Machine-learning estimates, not calculations

We ran surrogate r²SCAN+rVV10 on Ag2O (110) on AgCl (110) and found that its work of separation per unit area is 1.1 J m-2.
When Sc (0001) on LiCl (110) is calculated with surrogate r²SCAN+rVV10 (remark: this method failed a lab check: a work of adhesion's change between two substrates), the interface separation energy is 0.9 J m-2.
When Cc Cu2SnS3(010) on Pm-3m CsBr(110) is calculated with surrogate r²SCAN+rVV10, the work of separation per unit area is 0.4 J m-2.
We ran surrogate r²SCAN+rVV10 on Ir(111) on SiO2(111) (α-cristobalite structure) (remark: this method failed a lab check: a work of adhesion's change between two substrates) and found that its interface separation energy is 0.8 J m-2.
When TiTe2 (0001) on tetragonal MoO2 (101) is calculated with surrogate r²SCAN+rVV10, the work of separation per unit area is 0.7 J m-2.
When P63/mmc Ta3AlC2(0001) on P42/nmc ZrO2(101) is calculated with surrogate r²SCAN+rVV10 (remark: this method failed a lab check: work of separation), the work of separation per unit area is 2.1 J m-2.
When Ba (110) on ZrC (110) is calculated with surrogate r²SCAN+rVV10 (remark: this method has passed no lab check, and failed one on pairs that react), the interface separation energy is 2 J m-2.
When P63/mmc SrCuAs(10-10) on P-3m1 BaMg2P2(10-11) is calculated with surrogate r²SCAN+rVV10, the work of separation per unit area is 0.9 J m-2.
We ran surrogate r²SCAN+rVV10 on TaRu (101) on Ta5Si3 (110) and found that its work of separation per unit area is 4.5 J m-2.
When Ni3C (01-12) on MgAu (110) is calculated with surrogate r²SCAN+rVV10, the work of separation per unit area is 3.1 J m-2.
When NbRh3 (100) on SiSe2 (110) is calculated with surrogate r²SCAN+rVV10 (remark: this method failed a lab check: work of separation), the work of separation per unit area is 1.9 J m-2.
We ran surrogate r²SCAN+rVV10 on MoP (10-11) on Al (111) and found that its work of separation per unit area is 3.1 J m-2.
When Cr5B3 (001) on ScSe (100) is calculated with surrogate r²SCAN+rVV10, the work of separation per unit area is 2.9 J m-2.
We ran surrogate r²SCAN+rVV10 on Ba2PbO4 (110) on IrAs3 (110) and found that its work of separation per unit area is 1.5 J m-2.
We ran surrogate r²SCAN+rVV10 on IrGe4 (10-11) on BaPd (111) and found that its work of separation per unit area is 1.7 J m-2.
We ran surrogate r²SCAN+rVV10 on Pm-3m HfRu(110) on P6/mmm NbAu2(10-10) and found that its work of separation per unit area is 5 J m-2.